# Properties predicted by machine learning for real and hypothetical materials (not first-principles results)

Calculations on a substitutional Ba impurity at the Ag site (Ba_{Ag}) in monoclinic Ag1 Be1 Cl4 K1 in P2₁/m with ML-HSE (remark: further charges may be stable) yield a transition level above valence band (+1/0) of 4.24 eV. With ML-DD-RSH-CAM, we obtain for a vacancy on the S sublattice (V_{S}) in tetragonal La2 O1 S2 in P4/nmm (remark: further charges may be stable) a transition level above valence band (+1/0) of 2.64 eV. Calculations on F on O's site in Sr2ZrMoO6 in P21/c with ML-r²SCAN with HSE06 band edges (remark: further charges may be stable) yield a transition level above valence band (+1/0) of 1.77 eV. With ML-DD-RSH-CAM, we obtain for a substitutional Li impurity at the Sr site (Li_{Sr}) in monoclinic O4 Si1 Sr2 in P2₁/c (remark: further charges may be stable) a transition level above valence band (+1/0) of 1.58 eV. With ML-r²SCAN with HSE06 band edges, we obtain for a substitutional Al impurity at the Mg site (Al_{Mg}) in trirutile-type MgTa₂O₆ (remark: further charges may be stable) a transition level above valence band (+1/0) of 3.87 eV. Calculations on a substitutional Te impurity at the Sb site (Te_{Sb}) in cubic Ni1 Sb1 Sc1 in F4̄3m with ML-HSE (remark: further charges may be stable) yield a transition level above valence band (+1/0) of 0.33 eV. Calculations on a vacancy on the O sublattice (v_{O}) in monoclinic Ba2 O7 V2 in C2/m with ML-DD-RSH-CAM (remark: further charges may be stable) yield a transition level above valence band (+1/0) of 5.64 eV. Calculations on a vanadium-on-Ga antisite defect in tetragonal Ga1 S4 V1 in I4₁/a with ML-r²SCAN with HSE06 band edges (remark: further charges may be stable) yield a transition level above valence band (+1/0) of 0.51 eV. With ML-r²SCAN with HSE06 band edges, we obtain for a substitutional Al impurity at the Zn site (Al_{Zn}) in tetragonal Mg1 S4 Zn3 in I4̄2m (remark: further charges may be stable) a transition level above valence band (+1/0) of 3.56 eV. Calculations on a substitutional As impurity at the Se site (As_{Se}) in rhombohedral Ba2 S1 Se1 in R3̄m with ML-r²SCAN+rVV10 with HSE06 band edges (remark: further charges may be stable) yield a transition level above valence band (+1/0) of 0.66 eV. With ML-r²SCAN with HSE06 band edges, we obtain for a substitutional F impurity at the O site (F_{O}) in orthorhombic Ca2 O4 Ti1 in Pnma (remark: further charges may be stable) a transition level above valence band (+1/0) of 4.44 eV. With ML-r²SCAN+rVV10 with HSE06 band edges, we obtain for a native Ga interstitial (Gaᵢ) in cubic As7 Ga8 P1 in F4̄3m (remark: further charges may be stable) a transition level above valence band (+1/0) of 1.50 eV. With ML-HSE, we obtain for Al on O's site in Ba2TmNbO6 in Fm-3m (remark: further charges may be stable; 4f levels left out) a transition level above valence band (+1/0) of 3.61 eV. With ML-HSE, we obtain for a vacancy on the Pt sublattice (V_{Pt}) in cubic Ca1 H6 Pt1 in F4̄3m (remark: further charges may be stable) a transition level above valence band (+1/0) of 2.78 eV. Calculations on a native Zr interstitial (Zrᵢ) in rhombohedral Ca1 N2 Zr1 in R3̄m with ML-r²SCAN with HSE06 band edges (remark: further charges may be stable) yield a transition level above valence band (+1/0) of 1.34 eV. Calculations on interstitial Al in AgAlSe2 in I-42d with ML-r²SCAN with HSE06 band edges (remark: further charges may be stable) yield a transition level above valence band (+1/0) of 2.15 eV. Calculations on Br on S's site in GeS2 in I-42d with ML-r²SCAN with HSE06 band edges (remark: further charges may be stable) yield a transition level above valence band (+1/0) of 2.11 eV. With ML-HSE, we obtain for a substitutional N impurity at the O site (N_{O}) in triclinic Cd8 Mg8 O15 Se1 in P1 (remark: further charges may be stable) a transition level above valence band (+1/0) of 0.51 eV. Calculations on a substitutional P impurity at the As site (P_{As}) in tetragonal As5 Co5 Ta4 in I4̄ with ML-HSE (remark: further charges may be stable) yield a transition level above valence band (+1/0) of 0.65 eV. Calculations on a substitutional Mg impurity at the Zr site (Mg_{Zr}) in rhombohedral As6 O24 Sr1 Zr4 in R3̄ with ML-HSE (remark: further charges may be stable) yield a transition level above valence band (+1/0) of 1.14 eV. With ML-r²SCAN+rVV10 with HSE06 band edges, we obtain for a substitutional Mn impurity at the Zn site (Mn_{Zn}) in tetragonal Se4 Sn1 Zn2 in I4̄ (remark: further charges may be stable) a transition level above valence band (+1/0) of 0.08 eV. Calculations on Cl on Se's site in K3NbSe4 in Pnma with ML-r²SCAN+rVV10 with HSE06 band edges (remark: further charges may be stable) yield a transition level above valence band (+1/0) of 1.75 eV. With ML-DD-RSH-CAM, we obtain for a native Te interstitial (Teᵢ) in tetragonal La2 O2 Te1 in I4/mmm (remark: further charges may be stable) a transition level above valence band (+1/0) of 0.75 eV. Calculations on an O-on-N antisite defect (O_{N}) in monoclinic N2 O3 Zr3 in Cm with ML-DD-RSH-CAM (remark: further charges may be stable) yield a transition level above valence band (+1/0) of 4.45 eV. Calculations on a native As interstitial (Asᵢ) in orthorhombic As2 Ga1 K2 Li1 in Cmce with ML-HSE (remark: further charges may be stable) yield a transition level above valence band (+1/0) of 0.55 eV. With ML-HSE, we obtain for Hf on Y's site in Y2Mo4O15 in P21/c (remark: further charges may be stable) a transition level above valence band (+1/0) of 3.89 eV. Calculations on interstitial H in HfTiO4 in P-1 with ML-DD-RSH-CAM (remark: further charges may be stable) yield a transition level above valence band (+1/0) of 4.30 eV. With ML-r²SCAN with HSE06 band edges, we obtain for a N-on-O antisite defect (N_{O}) in orthorhombic As1 N1 O3 Sr2 in Pnma (remark: further charges may be stable) a transition level above valence band (+1/0) of 1.06 eV. With ML-HSE, we obtain for a substitutional Cr impurity at the Zr site (Cr_{Zr}) in tetragonal Mg1 Nb2 O8 Zr1 in I4̄m2 (remark: further charges may be stable) a transition level above valence band (+1/0) of 0.94 eV. Calculations on neodymium on the silver site in SrAgBiS3 in P2_1/m with ML-r²SCAN with HSE06 band edges (remark: further charges may be stable; 4f levels left out) yield a transition level above valence band (+1/0) of 1.73 eV. With ML-r²SCAN with HSE06 band edges, we obtain for a substitutional F impurity at the O site (F_{O}) in triclinic Al11 N1 O15 in P1 (remark: further charges may be stable) a transition level above valence band (+1/0) of 5.64 eV. Calculations on an As-on-Cd antisite defect (As_{Cd}) in tetragonal As2 Cd1 Ge1 in I4̄2d with ML-HSE (remark: further charges may be stable) yield a transition level above valence band (+1/0) of 0.54 eV.